Task: estimate the ML-r²SCAN+rVV10 result for a film of Cu2ZnSnS4(100) on BaMg2P2(0001) (remark: this method failed a lab check).
Answer: interfacial work of separation 0.68 J m-2

Task: estimate the ML-r²SCAN+rVV10 result for amorphous Al0.67La0.33O0.6N0.6 (remark: a learned potential made the glass).
Answer: mass density (ρ) 4.52 g/cm³

Q: What does ML-HSE06+SOC give for In0.8125Al0.1875As0.1875P0.8125/In0.625Al0.375P on ZnTe(001) (remark: this method failed a lab check)?
A: The valence band offset (In0.8125Al0.1875As0.1875P0.8125 relative to In0.625Al0.375P) is 0.07 eV.

Task: estimate the ML-r²SCAN+rVV10 result for amorphous Ge38As34S28 (remark: a learned potential made the glass).
Answer: mass density (ρ) 4.24 g/cm³

Q: What does ML-r²SCAN+rVV10 give for a film of trigonal La2O3(0001) on CoGe2(201) (remark: this method failed a lab check)?
A: The interfacial work of separation is 1.02 J m-2.

Q: What does ML-r²SCAN give for trigonal SrMg5P4 (strontium magnesium phosphide) (P-3m1, #164)?
A: The bulk modulus B_0 is 61 GPa.

Q: What does ML-r²SCAN give for rhombohedral Y-Pd-Zn compound Y3Pd8Zn (R3m, #160)?
A: The modulus of rigidity (G) is 41.0 GPa.

Q: What does ML-r²SCAN give for the Os3Hf/a-ZrO2 interface, interfacial oxygen 4.5 nm⁻² (remark: a learned potential made the glass)?
A: The work of separation W_sep without relaxation is 3.81 J m-2.

Q: What does ML-r²SCAN with HSE06 band edges give for As_{Si} in tetragonal Cd1 Mg1 P4 Si2 (I-4, #82) (remark: further charges may be stable)?
A: The trap level E_t − E_v (0/+1) is 1.68 eV.

Task: estimate the ML-r²SCAN result for a LaZn contact to GaN(0001).
Answer: interfacial energy 0.32 J m-2

Task: estimate the ML-r²SCAN result for monoclinic As1 Cu2 O5 (C2/c, #15).
Answer: estimated bandgap energy 0.27 eV

Q: What does ML-HSE06 on a learned potential's paths give for Be vacancy hopping in monoclinic BeThN2 (beryllium thorium nitride) (P2_1/c, #14) (ion charge: 2, path: the easiest)?
A: The diffusion energy barrier is 1.87 eV.

Task: estimate the ML-RPBE result for orthorhombic Ti-Al compound TiAl2(010) (Immm, #71).
Answer: adsorption energy of atomic sulfur at the GGA-RPBE level -2.31 eV

Task: estimate the ML-r²SCAN+rVV10 with HSE06 band edges result for the Si2N2O(110)/Ta(110) interface.
Answer: n-type Schottky barrier height 3.62 eV

Q: What does ML-HSE06 give for Ca2HfO4 (Pmc21)?
A: The estimated bandgap energy is 5.59 eV.

Q: What does ML-r²SCAN give for tetragonal Sr-Pr-Ga compound SrPr2Ga2 (I4/m, #87)?
A: The bare plasma frequency ω_pl is 2.00 eV.